Estimates for ideal, clean interfaces

| compound | functional | work of separation [J/m²] |
|---|---|---|
| Ir2P(110)/Ta(111) | ML-r2SCAN+rVV10 | 5.6 |